| crystal | theory | unrelaxed work of separation [J/m²] |
|---|---|---|
| monolayer h-BN on Ru(10-10) | ML-r2SCAN+rVV10 | 0.7 |
| As(0001)/BiOBr monolayer junction | ML-r2SCAN+rVV10 | 0.2 |
| monolayer SnO on Cu(110) | ML-r2SCAN+rVV10 | 1.2 |
| Ta2Se/Bi2Te3 monolayer junction | ML-r2SCAN+rVV10 | 0.3 |
| In(101)/PtTe2 monolayer junction | ML-r2SCAN+rVV10 | 0.6 |
| TaS2/MoTe2 monolayer junction | ML-r2SCAN+rVV10 | 0.4 |
| Pb(100)/GeS monolayer junction | ML-r2SCAN+rVV10 | 0.4 |
| monolayer phosphorene on TaN(110) | ML-r2SCAN+rVV10 | 3.2 |
| monolayer α-In2Se3 (octahedral In down) on Cd(0001) | ML-r2SCAN+rVV10 | 0.6 |
| NbSe2/BiOI monolayer junction | ML-r2SCAN+rVV10 | 0.2 |
| monolayer PtSe2 on CuZn(110) | ML-r2SCAN+rVV10 | 0.9 |
| monolayer SnSe on Ni(111) | ML-r2SCAN+rVV10 | 1.7 |
| monolayer α-In2Se3 (octahedral In down) on Cu(110) | ML-r2SCAN+rVV10 | 1.4 |
| HfSiS/SnSe monolayer junction | ML-r2SCAN+rVV10 | 0.4 |
| Pd(111)/Bi2Se3 monolayer junction | ML-r2SCAN+rVV10 | 1.6 |
| RhTe2/PbI2 monolayer junction | ML-r2SCAN+rVV10 | 0.2 |
| monolayer SnS2 on Ru(10-11) | ML-r2SCAN+rVV10 | 7.2 |
| Ti3C2Cl2/MoTe2 monolayer junction | ML-r2SCAN+rVV10 | 0.3 |
| monolayer HfS2 on Mg(10-10) | ML-r2SCAN+rVV10 | 0.8 |
| In(101)/WSe2 monolayer junction | ML-r2SCAN+rVV10 | 0.4 |
| Cu(110)/PtS2 monolayer junction | ML-r2SCAN+rVV10 | 1.4 |
| monolayer WS2 on VTe2 | ML-r2SCAN+rVV10 | 0.3 |
| monolayer HfS2 on VN(100) | ML-r2SCAN+rVV10 | 0.8 |
| TiTe2/HfS2 monolayer junction | ML-r2SCAN+rVV10 | 0.3 |